{"formula": "Fe₄₈Ni₂₁Si₁₉B₁₂ glass", "xc": "ML-r2SCAN meta-GGA", "remark": "a learned potential made the glass", "density [g/cm³]": 7.03}
{"formula": "amorphous Si₀.₆₇Al₀.₂₇Sc₀.₀₆O₁.₀₆N₀.₅₂", "xc": "ML-r2SCAN meta-GGA", "remark": "a learned potential made the glass", "predicted gap with tail states [eV]": 3.20}
{"formula": "(101̄7) rhombohedral Na₃Cr₄Se₈ surface", "sg": "R3̄m", "xc": "ML-r2SCAN meta-GGA", "surface energy [J/m2]": 0.45}
{"formula": "Si₁₋ₓGeₓ (x = 0.34375)–Si₁₋ₓGeₓ (x = 0.9375) heterointerface, (001) orientation, at the in-plane lattice constant of Si₀.₂₅Ge₀.₇₅", "xc": "ML-HSE06 with spin–orbit coupling", "remark": "this method failed a lab check", "electron barrier from the first layer into the second [eV]": 0.46}
{"formula": "interface between crystalline W₃Lu and amorphous HfO₂", "xc": "ML-r2SCAN meta-GGA", "remark": "a learned potential made the glass; this method failed a lab check", "effective work function [eV]": 3.67}
{"formula": "(301) tetragonal Sc₂Rh₂Au surface", "sg": "P4/mbm", "xc": "ML-r2SCAN meta-GGA", "work function [eV]": 3.87}
{"formula": "orthorhombic CaGa₂SiN₄", "sg": "Pmn2₁", "xc": "ML-TASK", "predicted band gap [eV]": 3.80}
{"formula": "RaPdO3", "sg": "P4/mbm", "xc": "ML-r2SCAN meta-GGA", "predicted band gap [eV]": 0.33}